GaS monolayer/Mo (111) interface; ML-r2SCAN+rVV10 with HSE06 band edges (remark: this method failed a lab check); electron barrier height: 1.0 eV
HgBeTe2 in R3m, #160; ML-GW (G0W0 from HSE06); predicted VBM–CBM gap: 1.5 eV
amorphous Sb12Ga8Ge7Se73; ML-r2SCAN+D3 (remark: a learned potential made the glass); formation energy E_f: -0.2 eV per atom
FeAl2P2Se5S4 in P-31m, #162; ML-r2SCAN, averaged at 300 K, over all directions; ⟨mh*⟩: 5 mₑ
GaTe monolayer/ZrSiTe interface; ML-r2SCAN+rVV10 with HSE06 band edges (remark: this method failed a lab check); electron barrier height: 1.3 eV
a-CaO-MgO-TiO2 (molar ratio 59:26:15); ML-r2SCAN with HSE06's shift (remark: a learned potential made the glass; this method failed a lab check); predicted Tauc gap energy ET: 4.6 eV
Sm2GeO5 in Pnma, #62; ML-r2SCANh (remark: without LO-TO splitting); top zone-centre optical mode: 820 cm-1
Ti3UC3 in Cmcm; ML-DFT (r2SCAN); Drude plasma frequency calculated with r2SCAN: 2.3 eV
In-doped Ti at 450 K; ML-DFT (r2SCAN); ΔG_seg at grain boundaries: -0.2 eV
Pd3Cu2Nb25Ta10 in R3m, #160; ML-DFT (r2SCAN); predicted VBM–CBM gap: 0.0 eV
In2FeMnO6 in Ibca, #73; ML-r2SCAN+U; compression modulus: 177 GPa
interface of Al0.125In0.875As with Mg0.875Cd0.125Se, pseudomorphic on InP(001); ML-HSE06 with spin–orbit coupling (remark: this method failed a lab check); CBM of Cd0.125Mg0.875Se relative to In0.875Al0.125As: 0.8 eV
Mg3ZnS4 (110) in Pmc21, #26; ML-DFT (r2SCAN); surface energy γ: 0.6 J m-2
ZrTi4Ca5O15 in R-3, #148, point defect V_O^0, O-rich regime; ML-DFT (r2SCAN); energy of formation: 5.8 eV
SnHfGeO6 (010) in Pna21, #33; ML-DFT (r2SCAN); ionization energy: 7.7 eV
SnCoCdO4 in Imma, #74; ML-r2SCAN+U; predicted VBM–CBM gap: 1.0 eV
SnIn3MgP5 (001) in P21, #4; ML-DFT (r2SCAN); ionization energy: 5.4 eV
SnHf4Ge2C in R3m, #160; ML-DFT (r2SCAN); predicted VBM–CBM gap: 0.0 eV
4H-SiC–Lu2Zn2O5 interface; ML-r2SCAN with hybrid band edges (remark: a learned potential made the glass; this method failed a lab check); CBM of Lu2Zn2O5 relative to 4H-SiC: -0.9 eV
amorphous B8Ge6As41Sb45; ML-r2SCAN+rVV10 (remark: a learned potential made the glass); density (d): 5.5 g/cm3
amorphous Ga15S85; an ML model of a learned potential; mass per unit volume: 2.3 g/cm3
Ca in Im-3m, dilute Pd solute; ML-DFT (r2SCAN); dissolution energy from the elemental solute: -0.8 eV
SnYCuSe2S in Cmcm, (001) surface, from the bulk band edges; ML-DFT (r2SCAN); ionization energy: 5.0 eV
MnLiFrSe2 in I-4m2, #119; ML-r2SCAN+rVV10; effective hole mass: 1.9 mₑ